yeah HfTi2Bi has an ML-estimated Debye θ of 170 K
yeah CsSb3 (cesium antimonide) has an ML-estimated Debye θ of 110 K
yeah Ni7RuGe8 (nickel ruthenium germanide) has an ML-estimated Debye θ of 380 K
yeah Ta2Fe6Si3Ir7 has an ML-estimated Debye θ of 260 K
yeah CaBPd4 (P6/mmm) has an ML-estimated Debye θ of 290 K
yeah LaMnGe3 (lanthanum manganese germanide) has an ML-estimated Debye θ of 210 K
yeah LuAgSiSe4 has an ML-estimated Debye θ of 180 K
yeah Cu0.9Ag0.1 intermetallic has an ML-estimated Debye θ of 300 K
yeah cubic ErCo4Pd intermetallic (F-43m, No. 216) has an ML-estimated Debye θ of 300 K
yeah KLu0.95Tm0.05W2O8 has an ML-estimated Debye θ of 310 K
yeah Re0.64Os0.36 intermetallic has an ML-estimated Debye θ of 440 K
yeah TaPd2B2 (tantalum palladium boride) has an ML-estimated Debye θ of 330 K